1. (123)-oriented ScHf4N5 surface (No. 71): ML-r2SCAN meta-GGA r²SCAN adsorption energy of N 0.1 eV
2. Mn3Zn3Ni10Pt24 (P3m1): ML-r2SCAN meta-GGA E_form -0.3 eV/atom
3. BaYAgTe3 (No. 63): ML-r²SCAN+rVV10 (remark: without LO-TO splitting) highest phonon wavenumber at q = 0 (without LO–TO splitting) 159 1/cm
4. amorphous HfO2/Ni3Au interface, interfacial oxygen 4.5 nm⁻²: ML-r2SCAN meta-GGA (remark: a learned potential made the glass) unrelaxed work of separation 2.4 J/m²
5. NaCd12In3Mo4As8 (No. 25): ML-r2SCAN meta-GGA ωp 2.1 eV
6. Cr3Si9B36C (No. 160): ML-r2SCAN meta-GGA estimated band gap 0.5 eV
7. crystalline SrWN2 on amorphous HfSiO4 with 4.5 O/nm² between them: ML-r2SCAN meta-GGA (remark: a learned potential made the glass) unrelaxed work of separation 2.5 J/m²
8. anticotunnite Cs2S(101)/monoclinic Lu2SiO5(10-1) interface: ML-r²SCAN+rVV10 (remark: this method failed a lab check) work of separation W_sep 0.7 J/m²
9. Rb2Nb6V2As3S8 (No. 189): ML-r2SCAN meta-GGA estimated band gap 0.0 eV
10. MoSSe monolayer (Se side down)/TiSe2: ML-r²SCAN+rVV10 with HSE06 band edges (remark: this method failed a lab check) Ec − EF at the interface 1.7 eV
11. amorphous In78Zn18Sn4 oxide: ML-r2SCAN meta-GGA (remark: a learned potential made the glass) εs 16
12. (In2O3)0.664(Bi2O3)0.155(SnO2)0.182 glass: ML-r²SCAN+rVV10 (remark: a learned potential made the glass) mass density (ρ) 7.2 g/cm^3